Machine-learning estimates, not calculations

ZrTe3 (001) grown on LuS (100)
functional: surrogate r2SCAN+rVV10
W_sep: 1.2 J/m²

I4/mmm In(101) on C2/m Ca3V2O8(11-2)
functional: surrogate r2SCAN+rVV10
remark: this method failed a lab check: work of separation
W_sep: 0.5 J/m²

Pt (111) grown on AlGaN2 (110) [wurtzite (10-10)]
functional: surrogate r2SCAN+rVV10
remark: this method failed a lab check: work of separation
W_sep: 2.5 J/m²

hexagonal Co (10-10) grown on TaC (100)
functional: surrogate r2SCAN+rVV10
W_sep: 2.8 J/m²

NbFeSb (110) grown on MgTe2O5 (110)
functional: surrogate r2SCAN+rVV10
W_sep: 1.9 J/m²

Al (110) grown on Pd3Sn (100)
functional: surrogate r2SCAN+rVV10
W_sep: 3.8 J/m²

ZrGe2 (010) grown on Bi2O2S (021)
functional: surrogate r2SCAN+rVV10
remark: this method failed a lab check: work of separation
W_sep: 1.6 J/m²

TbZn (110) grown on Co2FeSi (110)
functional: surrogate r2SCAN+rVV10
W_sep: 3.1 J/m²

TiSb2 (101) grown on Hf (0001)
functional: surrogate r2SCAN+rVV10
W_sep: 3.1 J/m²

Cu (100) grown on Sm2O2Te (103)
functional: surrogate r2SCAN+rVV10
remark: this method failed a lab check: work of separation
W_sep: 1.3 J/m²

ScRh3 (100) grown on TiGa3 (001)
functional: surrogate r2SCAN+rVV10
W_sep: 5.7 J/m²

Pd (111) grown on LaMg (111)
functional: surrogate r2SCAN+rVV10
W_sep: 3.8 J/m²

Lu2Si2O7 (110) grown on CdO (100)
functional: surrogate r2SCAN+rVV10
W_sep: 1.2 J/m²

Ti8Se3 (001) grown on Ga2Te5 (121)
functional: surrogate r2SCAN+rVV10
remark: this method failed a lab check: work of separation
W_sep: 2.2 J/m²

Cs2TeBr6 (100) grown on cubic PbTiO3 (100)
functional: surrogate r2SCAN+rVV10
W_sep: 0.2 J/m²

CrB4 (101) grown on MnGa (001)
functional: surrogate r2SCAN+rVV10
W_sep: 4 J/m²